Estimates, from a fitted model

Columns: ML-estimated electron effective mass [m₀]; ML-estimated ΔH_f [eV/at.]; ML-estimated mean atomic volume [Å³]
Mg2KZn2Sb3 | 0.26 -0.42 27.7
Si$_{0.2111}$B$_{4.0109}$C | 1.2 -0.10 8.04
Sr$_2$NdSbO$_6$ | 0.54 -2.96 14.63
Sn$_{0.04}$Pb$_{0.96}$Se | 0.048 -0.50 28.7
Si$_{0.64}$P$_{0.36}$C | 0.41 -0.26 11.04
Cd1.45In1.1Sn0.423Ti0.027O4 | 0.20 -1.69 12.85
Sr$_3$Er$_2$O$_5$Cl$_2$ | 0.55 -3.44 18.08
Dy$_2$TmTl$_3$Se$_6$ | 0.74 -1.49 28.3
PrCdSnP3 | 0.34 -0.64 23.9
PtBr | 0.61 -0.21 23.4
I4/mmm LaCl$_2$ | 2.2 -2.46 27.8
Hg$_{0.81}$Sn$_{0.19}$Se | 0.10 -0.26 26.9
GeC | 0.38 0.12 11.92
FeAl$_2$Te$_3$ | 2.0 -0.46 27.4
Cd$_{1.45}$In$_{1.1}$Sn$_{0.4275}$Co$_{0.0225}$O$_4$ | 0.20 -1.67 12.84
Ia-3d Dy$_2$Cu$_3$Ge$_3$O$_{12}$ | 8 -2.16 12.16
Mn$_2$SiSe$_{5.75}$S$_{0.25}$ | 0.9 -0.58 22.9
NO$_2$PrTi | 0.75 -2.93 12.17
Al$_2$CdS$_3$Se | 0.26 -1.15 23.2
KSrP | 0.24 -0.90 31.8
NaMgAsO4 | 0.48 -2.24 12.12
Mg$_2$C | 0.30 -0.06 13.51
In0.94Ga0.06N | 0.063 -0.12 15.15
Pb$_{0.88}$Sn$_{0.12}$Se | 0.048 -0.49 28.6
Pmmn HoSeI | 0.75 -1.90 34.4
Sc$_2$S$_{1.9}$O$_{0.1}$Se | 0.62 -2.15 21.5
ordered Cd$_{0.5}$Mg$_{1.5}$Ge$_{0.75}$Si$_{0.25}$ | 0.26 -0.27 21.5
Hg$_{0.97}$Cd$_{0.03}$O | 1.2 -0.49 16.11
Zn$_{0.1}$Cd$_{3.9}$GeSe$_6$ | 0.13 -0.59 26.6
ordered Al$_{0.5}$In$_{0.5}$As | 0.08 -0.44 25.0
Fm-3m Y0.1Ca1.9Ge | 0.32 -0.71 28.4
Pb0.98Sn0.02Se | 0.049 -0.50 28.7